Learned estimates of DFT results for possibly hypothetical materials (not first-principles results):

film of Bi(0001) on YTaO4(−111) by ML-r²SCAN+rVV10 with HSE06 band edges → n-type Schottky barrier height 1.81 eV
Pt(001) on LiYF4(101) (scheelite structure) by ML-r²SCAN+rVV10 with HSE06 band edges → n-type Schottky barrier height 5.20 eV
Be(0001) on CaO(001) (rock salt structure) by ML-r²SCAN+rVV10 with HSE06 band edges → n-type Schottky barrier height 3.66 eV
film of Sc(0001) on PbO(001) by ML-r²SCAN+rVV10 with HSE06 band edges → n-type Schottky barrier height 0.30 eV
Ce(111) on SnO2(101) (rutile structure) by ML-r²SCAN+rVV10 with HSE06 band edges → n-type Schottky barrier height -0.42 eV
film of Ir(001) on HfSiO4(101) by ML-r²SCAN+rVV10 with HSE06 band edges → n-type Schottky barrier height 3.95 eV
film of Sn(100) on Sc2Si2O7(111) by ML-r²SCAN+rVV10 with HSE06 band edges → n-type Schottky barrier height 2.20 eV
film of Mo(110) on LaInO3(100) by ML-r²SCAN+rVV10 with HSE06 band edges → n-type Schottky barrier height 0.76 eV
Zn(0001) on In2O3(11−20) (corundum structure) by ML-r²SCAN+rVV10 with HSE06 band edges → n-type Schottky barrier height -0.59 eV
film of Ru(0001) on NaTaO3(010) by ML-r²SCAN+rVV10 with HSE06 band edges → n-type Schottky barrier height 0.47 eV
film of CuPd(110) on Y2Si2O7(111) by ML-r²SCAN+rVV10 with HSE06 band edges → n-type Schottky barrier height 2.90 eV
Li(110) on Sr-ended SrZrO3(101) (orthorhombic perovskite structure) by ML-r²SCAN+rVV10 with HSE06 band edges → n-type Schottky barrier height 1.01 eV
film of Nb(110) on WO3(010) by ML-r²SCAN+rVV10 with HSE06 band edges → n-type Schottky barrier height -0.14 eV
film of Na(110) on ZnF2(110) by ML-r²SCAN+rVV10 with HSE06 band edges → n-type Schottky barrier height 0.37 eV
film of CoAl(110) on Y2Si2O7(110) by ML-r²SCAN+rVV10 with HSE06 band edges → n-type Schottky barrier height 2.35 eV
film of Pt(111) on Li3PO4(010) by ML-r²SCAN+rVV10 with HSE06 band edges → n-type Schottky barrier height 5.10 eV
film of Al3Sc(111) on BaSO4(100) by ML-r²SCAN+rVV10 with HSE06 band edges → n-type Schottky barrier height 2.65 eV
CoAl(110) on CaO(001) (rock salt structure) by ML-r²SCAN+rVV10 with HSE06 band edges → n-type Schottky barrier height 2.87 eV
film of Ru(0001) on ThO2(111) by ML-r²SCAN+rVV10 with HSE06 band edges → n-type Schottky barrier height 2.50 eV
film of NiAl(110) on CaF2(110) by ML-r²SCAN+rVV10 with HSE06 band edges → n-type Schottky barrier height 3.53 eV
film of Ni(111) on LaScO3(100) by ML-r²SCAN+rVV10 with HSE06 band edges → n-type Schottky barrier height 2.43 eV
film of Pt(001) on NaCl(001) by ML-r²SCAN+rVV10 with HSE06 band edges → n-type Schottky barrier height 3.37 eV
film of Pd(001) on LiTaO3(11−20) by ML-r²SCAN+rVV10 with HSE06 band edges → n-type Schottky barrier height 1.93 eV
Ni(001) on In2O3(110) (bixbyite structure) by ML-r²SCAN+rVV10 with HSE06 band edges → n-type Schottky barrier height -0.17 eV